Ga2AlB3Sb4P2 [P-4m2, no. 115], Al/B site exchange, charge: 0 / ML-r2SCAN / energy to exchange two nearby atoms 1.03 eV
Ti7InN8 [Fm-3m, no. 225], In/Ti site exchange, charge: 0 / ML-r2SCAN / energy to exchange two nearby atoms 1.52 eV
Co4Y3Ge4 [I-43m, no. 217], Co/Y site exchange, charge: 0 / ML-r2SCAN / energy to exchange two nearby atoms 3.88 eV
NbAu3 [Pmmn], Nb and Au on each other's sites, charge: 0 / ML-r2SCAN / energy to exchange two nearby atoms 1.82 eV